Predictions of a model fitted to DFT (not calculations)

Crystal	Symmetry	Functional	Hole eff. mass [mₑ]
Cl8Cu2HfNa	P-1	ML-r2SCAN+rVV10	7
Co21CrFe7O48Ta3	R3m	ML-r2SCAN+U	13
O6PbSr2Te	P2/c	ML-DFT (r2SCAN)	1.1
Gd2N4O3Sn2V	P-3	ML-DFT (r2SCAN)	4
C20H30N8O8	P-1	ML-r2SCAN+rVV10	12
BCdInO4	Pnma	ML-DFT (r2SCAN)	2.7
Cs8Sb2Se	Immm	ML-r2SCAN+rVV10	1.6
BaHo2MgO5	Pnma	ML-DFT (r2SCAN)	1.9
N4Th3	P2_1/m	ML-DFT (r2SCAN)	1.3
HfP2Se7	P1	ML-r2SCAN+rVV10	1.4
As2OsP4Rh	P2_1/c	ML-DFT (r2SCAN)	0.7
BaCu2PtSe4	P2	ML-r2SCAN+rVV10	1.2
Ba2ScAlS5	Cmc21	ML-r2SCAN+rVV10	1.5
As2Ca4Cl17CsTl2	P2_1	ML-r2SCAN+rVV10	5
AsBaO4Sb	Pnma	ML-DFT (r2SCAN)	2.4
Ba3Al2F12	Pnnm	ML-DFT (r2SCAN)	20
BaMn2O5Sr	Pbam	ML-r2SCAN+U	4
Ca2Cl12FeGeK2Tl2	C2/m	ML-r2SCAN+rVV10	17
CdLu6O12Sn	R3	ML-DFT (r2SCAN)	5
F6MgRb2Zn	P4/mmm	ML-DFT (r2SCAN)	2.3
KPtAlO4	Imma	ML-DFT (r2SCAN)	2.2
Bi2F4O	P4_2/mnm	ML-DFT (r2SCAN)	2.5
C28H26Ge4V10Se2	P-1	ML-r2SCAN+rVV10	12
C8H8O2Se	P-1	ML-r2SCAN+rVV10	5